Surrogate-model predictions

P6/mmm LaGa2(10-12) on P63/mmc GaS(0001) was studied in ML-r2SCAN+rVV10 (remark: this method failed a lab check: work of separation), where its interface separation energy equals 0.73 J m-2.
orthorhombic ScGe(010) with an orthorhombic Zr2Se(100) overlayer was studied in ML-r2SCAN+rVV10, where its interface separation energy equals 1.81 J m-2.
an Al(111)/Ni2Si(100) stack was studied in ML-r2SCAN+rVV10 (remark: this method has passed no lab check, and failed one on pairs that react), where its work of interfacial separation per unit area equals 3.12 J m-2.
Within ML-r2SCAN+rVV10, cubic TaN(100) with a trigonal Ti3O(10-10) overlayer is found to have an interface separation energy of 2.72 J m-2.
tetragonal LaCuOS(001) with a cubic VN(100) overlayer was studied in ML-r2SCAN+rVV10 (remark: this method failed a lab check: work of separation), where its interface separation energy equals 1.44 J m-2.
Within ML-r2SCAN+rVV10, cubic Cu3NbSe4(100) with a CsCl-type SmRh(100) overlayer (remark: this method failed a lab check: work of separation) is found to have an interface separation energy of 2.1 J m-2.
cubic ZrMo2(100) with a fcc Co(111) overlayer was studied in ML-r2SCAN+rVV10, where its interface separation energy equals 4.03 J m-2.
Within ML-r2SCAN+rVV10, I4/mcm BaTe2(101) on F-43m ZnSe(110) is found to have an interface separation energy of 0.51 J m-2.
cubic ZnSe(110) with a tetragonal BaTe3(100) overlayer was studied in ML-r2SCAN+rVV10, where its interface separation energy equals 0.29 J m-2.
tetragonal HfSiS(001) with a rock-salt TbAs(100) overlayer was studied in ML-r2SCAN+rVV10, where its interface separation energy equals 0.52 J m-2.
Within ML-r2SCAN+rVV10, P63/mmc PtSn(10-10) on P63/mmc WB2(0001) is found to have an interface separation energy of 3.24 J m-2.
cubic NbC(100) with a cubic Mo3Ge(100) overlayer was studied in ML-r2SCAN+rVV10, where its interface separation energy equals 2.95 J m-2.
rhombohedral Pd20Te7(11-20) with a cubic YZn(100) overlayer was studied in ML-r2SCAN+rVV10, where its interface separation energy equals 3.57 J m-2.
Within ML-r2SCAN+rVV10, zinc-blende ZnTe(110) with a rhombohedral KTbS2(10-14) overlayer is found to have an interface separation energy of 0.38 J m-2.
Within ML-r2SCAN+rVV10, trigonal GaPO4(10-10) with a fcc Cu(110) overlayer (remark: this method failed a lab check: work of separation) is found to have an interface separation energy of 0.73 J m-2.
Within ML-r2SCAN+rVV10, Tl(0001) on O-ended PtCoO2(01−11) (delafossite structure) (remark: this method has passed no lab check, and failed one on pairs that react) is found to have a work of interfacial separation per unit area of 1.64 J m-2.